Machine-learning estimates, not calculations

| Crystal | Symmetry | System | Method | Remark | Transition level above valence band (0/-1) [eV] |
|---|---|---|---|---|---|
| 4H-SiC | P63mc | O_Si-N_i complex | ML-predicted HSE06 | shallow levels aren't counted | 2.4 |